# Values estimated by a neural network for real and hypothetical materials (not calculations)

compound	space group	case	theory	remark	result
CsGaCrF6 (cesium gallium chromium fluoride)	#74	-	ML-r2SCAN+U	-	valence-band hole effective mass 9 m0
Zr30H28Co2Cl6O10	#2	-	ML-r2SCAN+rVV10	-	shear modulus G 41 GPa
CsRbNaSb	P-3m1	Sb vacancy	ML-r2SCAN with HSE06 band edges	further charges may be stable	E(0/1-) - E_VBM 1.5 eV
CsScO2 (cesium scandium oxide)	#166	(10-11) surface, from the bulk band edges	ML-r2SCAN meta-GGA	-	E_vac − E_VBM 2.5 eV
MoN contact on 4H-SiC(000-1)	-	-	ML-r2SCAN with HSE06 band edges	this method failed a lab check	electron barrier height 1.6 eV
MgZnBi4Rh2N6O6	C2	-	ML-DFT (PBEsol)	-	bulk modulus 86 GPa
Ga0.29Te0.11S0.6 glass	-	-	ML-HSE06 hybrid DFT	a learned potential made the glass	estimated bandgap energy with band tails omitted 2.0 eV
C-type Ho2O3(110) with an orthorhombic BaCl2(100) overlayer	-	-	ML-r2SCAN+rVV10	this method failed a lab check	ideal work of separation 0.7 J/m^2
Fe(110) deposited on MoSi-terminated Mo3Si(001)	-	-	ML-r2SCAN+rVV10	this method failed a lab check	ideal work of separation 4.3 J/m^2
monolayer MoSi2N4 on Ru(11-20)	-	-	ML-r2SCAN+rVV10 with HSE06 band edges	this method failed a lab check	electron barrier height 0.1 eV
BaLi3InP3F23	#2	substitutional S on the F site (S(F))	ML-HSE06 hybrid DFT	further charges may be stable	E(0/1-) - E_VBM 5.4 eV
K2MnCr2Se6	P-4	(100) surface, from the bulk band edges	ML-HSE06 hybrid DFT	-	E_vac − E_VBM 5.4 eV